Estimates, from a fitted model

# ML-estimated bulk modulus B [GPa]; ML-estimated mean atomic volume [Å³ per atom]
Ru₄Sn₁₂La | 97 22
Zr₆S₆O₁₇ | 93 13.8
Cd₂Li₂BaGe₂ | 41.2 23
Ba2YSeO6 | 138 14.3
ErCrSb3 | 79 24
PrTeO3 | 90 15.7
FePtNi | 208 12.9
Rh₃Ni₂ | 234 12.8
Te0.04Hf0.96O2 | 194 11.5
As₂S₇ | 10.7 24
ZnB₂Cl₁.₂F₆.₈ | 19.0 13.8
TmYSe₃ | 63 26
GdH2EuO2 | 69 13.6
Zn₀.₈₉Co₀.₁₁Se | 62 23
CeGeFe | 73 20
CoYAsO₅ | 109 12.6
GdSr₂SbS₆ | 54 24
Pr₁.₉₂Bi₀.₀₈Ir₂O₇ | 186 12.7
TiZrVIn | 110 18.6
Yb2TcAs2O10 | 94 13.2
ReAs₂₂ | 45.4 22
MnBa₃H₁₂Se₂O₁₇ | 35.1 11.5
Ca₂Lu | 25.2 39
GeO | 39.6 15.0
Sr₃Na₄Ge₂N₆ | 74 15.3
IrO₃ | 129 11.1
Nb₁₄N₁₅ | 291 10.5
NiEuFe₄As₄ | 78 15.6
Tm₁.₀₁Mn₀.₉₉O₃ | 172 11.8
Ag₂ZnSb₄ | 52 25
K₁₂GdAs₇Hg₃ | 20.6 35
Mg₀.₉₅Ir₀.₀₅ | 43.4 22